Machine-learning estimates, not calculations

Compound  Theory  Remark  Work of separation W_sep [J/m2]
Zn(0001) bonded to Nb₂C(0001) (anti-CdI2 type)  ML-predicted r2SCAN+rVV10  this method has passed no lab check, and failed one on pairs that react  3.39
Nb₂GaC(0001) grown on Hf₅Al₃N(101̄0)  ML-predicted r2SCAN+rVV10  -  4.37
Fm-3m LaMg3(100) on P-31m BaSb2O6(10-12)  ML-predicted r2SCAN+rVV10  this method failed a lab check: work of separation  3.36
Ca(001) on TiSi(001) (FeB structure)  ML-predicted r2SCAN+rVV10  this method has passed no lab check, and failed one on pairs that react  1.81
MnS(100) grown on SrO(100)  ML-predicted r2SCAN+rVV10  -  1.21
Pmmn Cu3Sn(100) on Fd-3m YIr2(111)  ML-predicted r2SCAN+rVV10  -  3.28
TiRu(110) grown on ZrRh₃(100)  ML-predicted r2SCAN+rVV10  -  5.05
CuAu(001) grown on La₂TiO₅(100)  ML-predicted r2SCAN+rVV10  this method failed a lab check: work of separation  1.44
Ca(001) bonded to WSi₂(101) (molybdenum disilicide type)  ML-predicted r2SCAN+rVV10  this method has passed no lab check, and failed one on pairs that react  2.32
NiB(010) grown on Pt₃Si(111̄)  ML-predicted r2SCAN+rVV10  -  3.01
I41/a BaWO4(001) on P42/nmc ZrO2(001)  ML-predicted r2SCAN+rVV10  -  1.39
Hf₅Si₃(101̄0) grown on Sr₂Ta₂O₇(010)  ML-predicted r2SCAN+rVV10  this method failed a lab check: work of separation  2.16